Surrogate-model predictions

surrogate r2SCAN+rVV10 run on cubic FeNi3 (100) covered by cubic Ir (111) finished: work of interfacial separation = 5.3 J/m²
surrogate r2SCAN+rVV10 run on monoclinic Cu2SiSe3 (010) covered by face-centered cubic Pt (110) (remark: this method failed a lab check: work of separation) finished: work of interfacial separation = 2.4 J/m²